Approximate values from a learned model for materials that may not exist

* lithium niobate (LiNbO$_3$) [R3c], H in an interstitial position: ML-DD-RSH-CAM (remark: further charges may be stable) transition level above valence band (+1/0) 5.03 eV
* TiSnO3 [P21/m], Ti vacancy: ML-r²SCAN with HSE06 band edges (remark: further charges may be stable) transition level above valence band (+1/0) 0.41 eV